# Estimates from a network trained on simulations for real and hypothetical materials

compound  space group  system  theory  remark  result
silver(111) contact to 1L-ZrNCl  -  -  ML-r2SCAN+rVV10  -  unrelaxed work of separation W_sep 0.42 J/m2
PbZrO3  Pbam  interstitial H  an ML model of the study of a defect (r2SCAN, against HSE06's band edges)  further charges may be stable  ΔE_f of the defect at midgap under optimal growth conditions for its formation 0.72 eV
CrWF6  R-3  -  ML-HSE06  -  estimated E_g 2.41 eV
iridium(111) contact to 1L-GeS  -  -  ML-r2SCAN+rVV10  -  unrelaxed work of separation W_sep 2.16 J/m2
La0.5Bi0.5Al0.25Sc0.75O3/BiAl0.25Sc0.75O3 heterostructure on a (001) PbZr0.5Hf0.5O3 substrate  -  -  an ML model of a dielectric-dependent hybrid+SOC  this method failed a lab check  conduction band offset of BiAl0.25Sc0.75O3 with respect to La0.5Bi0.5Al0.25Sc0.75O3 -0.28 eV
ScRe2 contact to β-Ga2O3(010)  -  -  ML-r2SCAN with HSE06 band edges  this method failed a lab check  Schottky barrier Φ_n 0.18 eV
Na3Al4Zn3Ge2N9  C2221  -  ML-DD-RSH-CAM with spin-orbit coupling  -  estimated E_g 2.98 eV
scandium monosilicide contact to diamond(100)  -  -  ML-r2SCAN  -  γ_int 3.27 J/m2
Th3TiO8  P-1  neutral missing Th atom, Th-rich regime  ML-r2SCAN  -  ΔE_f 15.10 eV
YMgF5  Immm  -  ML-r2SCAN  -  formation energy from the elements -3.92 eV per atom
(10-11)-oriented Au3S8 surface  R-3  -  an ML model of the study of adsorption in HSE06 (starting from r2SCAN's structures)  -  CO adsorption energy (HSE06) -0.32 eV
non-crystalline Y0.44Zr0.42Lu0.07Ti0.07O1.745  -  -  ML-r2SCAN  a learned potential made the glass  ε_s 21.0
Rh3Te2 on 6H-SiC(000-1)  -  -  ML-r2SCAN with HSE06 band edges  this method failed a lab check  Schottky barrier Φ_n 1.14 eV
InGa3Sb4  P-43m  Sb-on-Ga antisite defect  ML-HSE06  further charges may be stable  trap level E_t − E_v (-1/0) 0.90 eV
Tl2HgSnTe4  Pnma  -  ML-r2SCAN+rVV10  -  effective mass of electrons 0.35 m_e
AgCu2AsS4  I-42m  Cu vacancy  ML-r2SCAN with HSE06 band edges  further charges may be stable  trap level E_t − E_v (-1/0) 0.02 eV